{"formula": "Ba(O2)Cl3", "sg": "P-1", "xc": "ML-r2SCAN+rVV10 shifted to the HSE06 gap", "predicted onset above band gap [eV]": 0.021}
{"formula": "monoclinic KNa5(PO4)2", "sg": "P21", "xc": "ML-r2SCAN", "electron density of states mass [m_e]": 0.52}
{"formula": "triclinic MgZrCrIn2AgS8", "sg": "P-1", "xc": "ML-r2SCAN", "elastic constant (C44) [GPa]": 26.2}
{"formula": "monoclinic barium gold arsenide BaAu2As2", "sg": "P2/m", "xc": "ML-r2SCAN+rVV10", "isochoric specific heat at 298 K [J/(g K)]": 0.177}
{"formula": "triclinic Ca6Hf4Al2NiAg2", "sg": "P1", "xc": "ML-r2SCAN", "interband ε2 (1.5 eV)": 22.7}
{"formula": "orthorhombic Sr-La-Pt compound SrLaPt", "sg": "Pmmn", "xc": "ML-r2SCAN+rVV10", "states at the Fermi level [per eV per atom]": 0.74}
{"formula": "orthorhombic V-Ti-Ga compound VTi4Ga", "sg": "Pmmm", "xc": "ML-r2SCAN", "log moment slope with log volume": 3.57}
{"formula": "triclinic C4H6F4Li2As2O11S4", "sg": "P-1", "xc": "ML-r2SCAN + spin-orbit coupling", "valence spin splitting coefficient α [eV Å]": 0.0000}
{"formula": "tetragonal francium potassium calcium fluoride Fr2KCa2F7", "sg": "I4/mmm", "xc": "ML-r2SCAN+U", "electron mass (along c) [m_e]": 0.52}
{"formula": "rhombohedral barium magnesium bromide BaMg3Br8", "sg": "R-3m", "xc": "ML-r2SCAN+rVV10", "density [g/cm³]": 3.86}
{"formula": "C11H14N2O6S", "sg": "P21", "case": "(100) surface", "xc": "ML-r2SCAN", "predicted gap at face [eV]": 3.75}
{"formula": "BaSb2GaB", "sg": "I4mm", "xc": "ML-r2SCAN", "Young's modulus [GPa]": 70}